Estimates for ideal, clean interfaces

{"formula": "α2-Ti3Al(0001)/hexagonal Hf(0001) interface", "xc": "ML-r2SCAN+rVV10", "interfacial work of separation [J/m^2]": 4.1}
{"formula": "rock-salt KF(100)/monoclinic AlNbO4(001) interface", "xc": "ML-r2SCAN+rVV10", "interfacial work of separation [J/m^2]": 0.6}
{"formula": "trigonal GaPO4(10-12)/rock-salt NaH(100) interface", "xc": "ML-r2SCAN+rVV10", "interfacial work of separation [J/m^2]": 1.2}
{"formula": "cubic BaSnO3(100)/cubic RbCl(100) interface", "xc": "ML-r2SCAN+rVV10", "interfacial work of separation [J/m^2]": 0.4}